Formula  Functional  Remark  Result
Ge–Si–Se glass (53 at.% Ge, 9 at.% Si and 38 at.% Se)  ML-r2SCAN  a learned potential made the glass  static dielectric constant 18.3
Si-Sc-O-N glass (cation ratio Si:Sc = 93:7, N/(N+O) = 0.14)  an ML model of a learned potential  -  density 2.42 g/cm³